Machine-learning estimates, not calculations

alpha-quartz GeO2 in P3121, Ag on Ge's site next to Cl on O's site
functional: ML-HSE06 hybrid DFT
remark: shallow levels aren't counted
(+2/+1) charge transition level above the VBM: 0.2 eV

rutile SnO2 in P42/mnm, Ba on Sn's site next to Cl on O's site
functional: estimated HSE06 hybrid DFT
remark: shallow levels aren't counted
(+1/0) charge transition level above the VBM: 0.83 eV

wurtzite beryllium oxide in P6$_{3}$mc, #186, substitutional Nb impurity at the Be site neighboring F at an interstitial site (Nb$_\text{Be}$–F$_\text{i}$)
functional: ML-estimated HSE06 hybrid DFT
pairing energy ((Nb$_\text{Be}$–F$_\text{i}$)$^{0}$ formed from Nb$_\text{Be}^{+1}$ + F$_\text{i}^{-1}$, positive means attraction): 1.66 eV

cubic gallium arsenide, antisite As on the Ga sublattice neighboring a substitutional Re impurity at the Ga site (As$_\text{Ga}$–Re$_\text{Ga}$)
functional: ML-HSE06 hybrid DFT
remark: shallow levels aren't counted
(+1/0) charge transition level above the VBM: 0.79 eV